Compound & Functional & Remark & Result \\
\hline
HoMg(100) on Zn₃P₂(001) & ML-r2SCAN+rVV10 & this method failed a lab check & separation work 2.9 J m⁻² \\
CuAl₂(101)/Rb₂PbCl₆(111) interface & ML-r2SCAN+rVV10 with HSE06 band edges & this method failed a lab check & n-type Schottky barrier -0.4 eV \\
Sc2Pt on Si(110) & ML-r2SCAN & - & energy per unit interface area 0.1 J m⁻² \\
amorphous Si95W5 oxynitride with 19% N & ML-r2SCAN & a learned potential made the glass & total dielectric constant (electronic + ionic) 4.9 \\